Machine-learning estimates, not calculations

Task: estimate the ML-HSE06 result for a pair made of a Fe-for-Mg substitution and a P-for-O substitution in magnesium oxide (MgO).
Answer: pairing energy (neutral pair from neutral constituents, energy cost of separating the pair) 2.3 eV

Task: estimate the estimated HSE06 result for a pair made of a B-for-Ga substitution and a Ca-for-Ga substitution in β-gallium oxide.
Answer: pairing energy (B_Ga⁰ + Ca_Ga⁰ → (B_Ga-Ca_Ga)⁰, energy cost of separating the pair) 0.91 eV

Q: What does surrogate HSE06 give for Ca on Ti's site next to Sn on Ti's site in anatase TiO2 in I41/amd?
A: The pairing energy (neutral pair from neutral constituents, energy cost of separating the pair) is 0.1 eV.

Task: estimate the ML-predicted HSE06 result for Fe on Sc's site next to interstitial Ni in cubic Sc2O3 in Ia-3.
Answer: pairing energy (Fe_Sc²⁻ + Ni_i⁰ → (Fe_Sc-Ni_i)²⁻, energy cost of separating the pair) 1.03 eV

Task: estimate the surrogate HSE06 result for a pair made of a Mg-for-Al substitution and Cl at an interstitial site in theta-alumina.
Answer: pairing energy (neutral pair from neutral constituents, energy cost of separating the pair) 2.89 eV

Task: estimate the estimated HSE06 result for K on Hf's site next to Zr on Hf's site in monoclinic HfO2 in P21/c.
Answer: pairing energy (K_Hf⁻ + Zr_Hf⁰ → (K_Hf-Zr_Hf)⁻, energy cost of separating the pair) 0.08 eV

Task: estimate the estimated HSE06 result for a pair made of a Zn-for-Si substitution and a Hf monovacancy in zircon-type hafnium silicate.
Answer: pairing energy (Zn_Si⁰ + V_Hf²⁺ → (Zn_Si-V_Hf)²⁺, energy cost of separating the pair) 1.33 eV

Q: What does ML-estimated HSE06 give for a pair made of a Ge-for-In substitution and a La-for-In substitution in bixbyite indium oxide?
A: The pairing energy (Fermi level at the host's own trapped hole's level, energy cost of separating the pair) is 0.11 eV.

Q: What does ML-HSE06 give for a pair made of a Ti-for-Si substitution and a Zn-for-Si substitution in 4H-silicon carbide?
A: The pairing energy (Ti_Si⁰ + Zn_Si⁰ → (Ti_Si-Zn_Si)⁰, energy cost of separating the pair) is 0.13 eV.

Q: What does ML-HSE06 give for a pair made of an Al-for-Si substitution and a Te-for-N substitution in orthorhombic disilicon dinitride oxide (Si2N2O) in Cmc21, #36?
A: The pairing energy (Fermi energy at the conduction band edge, energy cost of separating the pair) is -0.28 eV.

Q: What does surrogate HSE06 give for a pair made of Cr at an interstitial site and F at an interstitial site in silicon (Si)?
A: The pairing energy (Fermi energy at the conduction band edge, energy cost of separating the pair) is 1.05 eV.

Q: What does ML-HSE06 give for Ag on Sr's site next to Ga on O's site in tetragonal SrTiO3 in I4/mcm?
A: The pairing energy (Ag_Sr⁻ + Ga_O⁰ → (Ag_Sr-Ga_O)⁻, energy cost of separating the pair) is 0.87 eV.